ML-r2SCAN predicts that Y2Ge3Al5 (#72) has an estimated energy band gap of 0.00 eV.
ML-r²SCAN+U gives Mg3TiO4 (I4/mmm) an orientation-averaged linear expansion coefficient α(300 K) of 10.1 ppm/°C.
ML-r2SCAN predicts that Sc4Mg3Hf (#123) has an estimated energy band gap of 0.00 eV.
ML-r2SCAN predicts that Mg2TiS4 (Cm) (at 300 K) has a κ_lat without phonon-isotope scattering of 2.45 W/(m K).